Surrogate-model predictions

Calculations on V3Si (100) covered by TaB (001) with ML-predicted r2SCAN+rVV10 yield an ideal work of separation (W_sep) of 4.39 J/m^2.

With ML-predicted r2SCAN+rVV10, we obtain for Cu2CdSnTe4 (001) covered by KGa3 (112) an ideal work of separation (W_sep) of 0.83 J/m^2.

Calculations on Pm-3m SrTl(110) on I4/mmm Gd2BiO2(103) with ML-predicted r2SCAN+rVV10 yield an ideal work of separation (W_sep) of 1.23 J/m^2.

Calculations on BaCu2Se2 (101) covered by SrMg2Sb2 (0001) with ML-predicted r2SCAN+rVV10 yield an ideal work of separation (W_sep) of 0.79 J/m^2.

Calculations on TiPtSn (110) covered by K2Se3 (100) with ML-predicted r2SCAN+rVV10 yield an ideal work of separation (W_sep) of 1.83 J/m^2.

Calculations on Li (110)/zircon-type YVO4 (100) with ML-predicted r2SCAN+rVV10 (remark: this method failed a lab check: a work of adhesion's change between two substrates) yield a separation work of 1.21 J/m^2.

Calculations on InN (10-10) covered by BaPdS2 (010) with ML-predicted r2SCAN+rVV10 yield an ideal work of separation (W_sep) of 1.55 J/m^2.

With ML-predicted r2SCAN+rVV10, we obtain for Rh (111)/Nb-terminated aluminium diboride-type NbB2 (0001) (remark: this method has passed no lab check, and failed one on pairs that react) a separation work of 6.22 J/m^2.